Approximate values from a learned model for materials that may not exist

Compound & Space group & System & Theory & Lattice heat conductivity [W m-1 K-1] \\
\hline
orthorhombic GaNO₄ & #30 & for T = 300 K & ML-r2SCAN & 3.20 \\
tetragonal Rb₄Ru₂OCl₁₀ & #139 & for T = 300 K & ML-r2SCAN+rVV10 & 0.63 \\